Calculated results with some random noise added

{"formula": "SiC", "sg": "P63mc", "case": "interstitial O diffusion, 4H, charge 0", "xc": "approximate r2SCAN", "migration energy (within the (0 0 1) plane) [eV]": 2.98}
{"formula": "monoclinic ZrO2", "case": "1NN complex of the Zr vacancy with the F_O substitutional defect", "xc": "approximate HSE06", "remark": "F_O–v_Zr can rearrange into a lower defect; v_Zr can rearrange into a lower defect", "equilibrium binding energy at the conduction band's bottom [eV]": 1.46}
{"formula": "monoclinic HfO2", "sg": "P21/c", "case": "C_O substitutional defect as a nearest neighbour of the N_O substitutional defect", "xc": "approximate HSE06", "remark": "a level of C_O–N_O may be missing", "distance of the +1/-3 level below the conduction band [eV]": 2.22}
{"formula": "WS2", "sg": "P63/mmc", "case": "Be on interstitial sites [+2], bulk 2H", "xc": "approximate r2SCAN", "activation energy for migration (within the (0 0 1) plane) [eV]": 1.33}